amorphous B0.52Hf0.3Zn0.18O0.88N0.453 / ML-r2SCAN+rVV10 (remark: a learned potential made the glass) / ρ 5.60 g/cm³
amorphous (TiO2)0.81(CaO)0.19 / ML-r2SCAN+rVV10 (remark: a learned potential made the glass) / ρ 3.77 g/cm³
amorphous Ge10Sb21Se66S3 (at.%) / ML-r2SCAN+rVV10 (remark: a learned potential made the glass) / ρ 4.72 g/cm³
amorphous (Bi2O3)0.372(Ta2O5)0.178(ZrO2)0.295(SiO2)0.155 / ML-r2SCAN+rVV10 (remark: a learned potential made the glass) / ρ 7.40 g/cm³
amorphous (ZrO2)0.925(B2O3)0.038(Ta2O5)0.038 / ML-r2SCAN+rVV10 (remark: a learned potential made the glass) / ρ 5.58 g/cm³
amorphous (Ga2O3)0.296(ZrO2)0.4(Al2O3)0.168(La2O3)0.136 / ML-r2SCAN+rVV10 (remark: a learned potential made the glass) / ρ 5.08 g/cm³
amorphous Hf47B29La24 oxide / ML-r2SCAN+rVV10 (remark: a learned potential made the glass) / ρ 6.94 g/cm³
amorphous Hf20Ge4As25Sb51 (at.%) / ML-r2SCAN+rVV10 (remark: a learned potential made the glass) / ρ 7.60 g/cm³
amorphous Al69Mo8Ga4B19 (at.%) / ML-r2SCAN (remark: a learned potential made the glass) / ρ 3.87 g/cm³
amorphous (GeO2)0.83(B2O3)0.17 / ML-r2SCAN+rVV10 (remark: a learned potential made the glass) / ρ 3.23 g/cm³
amorphous SnO2–In2O3–Ga2O3 (80.2 mol% SnO2, 14.4 mol% In2O3, 5.4 mol% Ga2O3) / ML-r2SCAN+rVV10 (remark: a learned potential made the glass) / ρ 6.58 g/cm³
amorphous Zr70Ti20Lu10 / ML-r2SCAN (remark: a learned potential made the glass) / ρ 6.75 g/cm³
amorphous (SnO2)0.68(SiO2)0.32 / ML-r2SCAN+rVV10 (remark: a learned potential made the glass) / ρ 5.09 g/cm³
amorphous Ti83Nb17 oxide / ML-r2SCAN+rVV10 (remark: a learned potential made the glass) / ρ 4.08 g/cm³
amorphous (La2O3)0.399(TiO2)0.434(GeO2)0.168 / ML-r2SCAN+rVV10 (remark: a learned potential made the glass) / ρ 5.47 g/cm³
amorphous (ZrO2)0.63(SrO)0.21(SiO2)0.16 / ML-r2SCAN+rVV10 (remark: a learned potential made the glass) / ρ 4.73 g/cm³
amorphous S93Zr7 oxynitride with 17% N / ML-r2SCAN+rVV10 (remark: a learned potential made the glass) / ρ 3.13 g/cm³
amorphous (Y2O3)0.61(Nb2O5)0.17(Al2O3)0.16(La2O3)0.06 / ML-r2SCAN+rVV10 (remark: a learned potential made the glass) / ρ 5.02 g/cm³
amorphous (ZrO2)0.466(Al2O3)0.227(TiO2)0.307 / ML-r2SCAN+rVV10 (remark: a learned potential made the glass) / ρ 4.35 g/cm³
amorphous Si32Ga60Se8 / ML-r2SCAN+rVV10 (remark: a learned potential made the glass) / ρ 4.70 g/cm³
amorphous Si32Mg29Ga23Zn16 oxide / ML-r2SCAN+rVV10 (remark: a learned potential made the glass) / ρ 3.64 g/cm³
amorphous Si28S57Te15 / ML-r2SCAN+rVV10 (remark: a learned potential made the glass) / ρ 2.54 g/cm³
amorphous La0.63Al0.37O0.947N0.368 / ML-r2SCAN+rVV10 (remark: a learned potential made the glass) / ρ 5.41 g/cm³
amorphous Ti47Lu32Fe21 oxide / ML-r2SCAN+rVV10 (remark: a learned potential made the glass) / ρ 6.08 g/cm³
amorphous Co45Fe24Ta13P18 (at.%) / ML-r2SCAN (remark: a learned potential made the glass) / ρ 9.59 g/cm³
amorphous Hf54Al26Ti16Sr4 oxide / ML-r2SCAN+rVV10 (remark: a learned potential made the glass) / ρ 7.09 g/cm³
amorphous Zr oxynitride with 27% N / ML-r2SCAN+rVV10 (remark: a learned potential made the glass) / ρ 5.58 g/cm³
amorphous Si34Hf33Al18Zr15 oxide / ML-r2SCAN+rVV10 (remark: a learned potential made the glass) / ρ 5.27 g/cm³
amorphous Zr0.55Hf0.39La0.06O1.006N0.643 / ML-r2SCAN+rVV10 (remark: a learned potential made the glass) / ρ 7.31 g/cm³
amorphous Te60Zr40 / ML-r2SCAN+rVV10 (remark: a learned potential made the glass) / ρ 5.83 g/cm³
amorphous Ge29Ga12Sb17Te42 / ML-r2SCAN+rVV10 (remark: a learned potential made the glass) / ρ 5.56 g/cm³
amorphous (ZnO)0.698(TiO2)0.243(Nb2O5)0.058 / ML-r2SCAN+rVV10 (remark: a learned potential made the glass) / ρ 5.11 g/cm³